These calculated values have been blurred a little, so none is exact

According to approximate HSE, a pair made of a Cl interstitial defect and Bi on a lattice site (Clᵢ–Bi_Si) in diamond cubic Si in Fd3̄m, #227 has a pair binding energy for (Bi_Si-Clᵢ)× formed from Bi_Si× + Clᵢ× (energy cost of separating the pair) of 0.76 eV.
According to approximate HSE, Al on Ga's site next to a vacancy of Ga in β-Ga2O3 in C2/m (remark: Al_Ga–v_Ga(+1) can rearrange into a lower defect; Al_Ga–v_Ga can rearrange into a lower defect; v_Ga(+1) can rearrange into a lower defect; the host may rearrange around v_Ga(+1); v_Ga can rearrange into a lower defect) has a pair binding energy for (Al_Ga-V_Ga)• formed from Al_Ga× + V_Ga• (energy cost of separating the pair) of -1.33 eV.
At the approximate HSE level, a pair made of an O interstitial and Cl incorporated on the O sublattice (Oᵢ–Cl_O) in monoclinic ZrO₂ shows a pair binding energy for (Cl_O-Oᵢ)′′ formed from Cl_O× + Oᵢ′′ (energy cost of separating the pair) of 0.54 eV.
According to approximate HSE, a pair made of Li incorporated on the Ga sublattice and Fe incorporated on the Ga sublattice (Li_Ga–Fe_Ga) in wurtzite GaN in P6₃mc, #186 has a pair binding energy for p-type limit, EF = Ev (energy cost of separating the pair) of 0.44 eV.